1. In2Ni2Mo5O19 (Pc): ML-r²SCAN+U elastic constant (C44) 38.8 GPa
2. Sb2Te3 (P-31m, no. 162): ML-r²SCAN+rVV10 elastic constant (C44) 20.1 GPa
3. AgPt2PdSc4 (R-3m, no. 166): ML-r²SCAN elastic constant (C44) 39.6 GPa
4. Re5TiCsO26 (I-42m, no. 121): ML-r²SCAN elastic constant (C44) 9.2 GPa